Ca2Co3AuSi4 (P-4m2) by ML-DFT (r2SCAN) -> interband ε2 (2 eV) 12
MgVP4 (P6/mmm) by ML-DFT (r2SCAN) -> interband ε2 (2 eV) 13
GaSiSn (#147) by ML-r2SCAN+rVV10 -> interband ε2 (2 eV) 30
Zr$_6$FeSn$_2$H$_{10}$ (#190) by ML-DFT (r2SCAN) -> interband ε2 (2 eV) 19
W$_2$Pd$_2$Sn (#127) by ML-DFT (r2SCAN) -> interband ε2 (2 eV) 27
Y$_3$Pd$_8$B$_6$ (#69) by ML-DFT (r2SCAN) -> interband ε2 (2 eV) 14
ScNi$_2$CuMo$_4$ (#166) by ML-DFT (r2SCAN) -> interband ε2 (2 eV) 30
AuHfC (#139) by ML-DFT (r2SCAN) -> interband ε2 (2 eV) 13